These calculated values have been blurred a little, so none is exact.

In approximate r²SCAN, the metastable transition level above valence band (-1/-2) associated with an Al_Hf-La_Hf pair in monoclinic hafnium dioxide (P2_1/c, No. 14) is about 0.72 eV.
For an Al_Ga-S_O pair in beta-gallia (C2/m, No. 12) (remark: Al_Ga–S_O(+6) can rearrange into a lower defect; Al_Ga–S_O(+6) may not be converged; the host may rearrange around Al_Ga–S_O(+6)), approximate r²SCAN gives the metastable transition level above valence band (+6/+5) as -0.35 eV.
For a N_O-Vac_O pair in cubic yttrium(III) oxide, the approximate r²SCAN metastable transition level above valence band (+3/+2) is about 0.84 eV.
This section concerns C on O's site next to Sr on Zr's site in monoclinic ZrO2 (P21/c), whose metastable transition level above valence band (+3/+2) in approximate r²SCAN is 1.5 eV.
Result for a B_Mg-B_Mg pair in magnesium monoxide (MgO), approximate HSE level, metastable transition level above valence band (+2/+1): 4.6 eV.
Result for Mg on Hf's site next to Sr on Hf's site in monoclinic HfO2 (P21/c) (remark: Mg_Hf–Sr_Hf(-4) may not be converged), approximate HSE level, metastable transition level above valence band (-3/-4): 2.2 eV.
System: a C_O-Sn_Hf pair in monoclinic hafnium dioxide (P2_1/c, No. 14); functional: approximate HSE; metastable transition level above valence band (+4/+3): about 2.75 eV.
If approximate HSE is used for a Ca_Hf-Sn_Hf pair in monoclinic hafnium dioxide (remark: some electrons of Ca_Hf–Sn_Hf(-4) may be the host's own), the resulting metastable transition level above valence band (-3/-4) is about 4.62 eV.
Question: For a C_O-Ta_Hf pair in polar orthorhombic hafnium dioxide (Pca2_1, No. 29), what is the metastable transition level above valence band (+4/+3) in approximate HSE? Answer: about 2.27 eV.
Estimated metastable transition level above valence band (-1/-2) for S on O's site next to a vacancy of Zn in wurtzite ZnO (P63mc) (remark: S_O–v_Zn can rearrange into a lower defect) (approximate HSE): about 1.26 eV.
The approximate r²SCAN functional places the metastable transition level above valence band (+2/+1) for O on As's site next to Se on As's site in zinc-blende GaAs (F-43m) at 0.54 eV.
With approximate r²SCAN, the metastable transition level above valence band (+1/0) for a Nb_Ti-Vac_Ti pair in rutile titanium(IV) oxide (P4_2/mnm, No. 136) (remark: sensitive to the host's soft mode; the host may rearrange around Nb_Ti–v_Ti(+1); the host may rearrange around Nb_Ti–v_Ti(0)) is about 0.74 eV.
The approximate HSE metastable transition level above valence band (+4/+3) for a Hf_Al-N_O pair in alpha-aluminium oxide (R-3c, No. 167) (remark: Hf_Al–N_O(+4) may not be converged) is -0.1 eV.
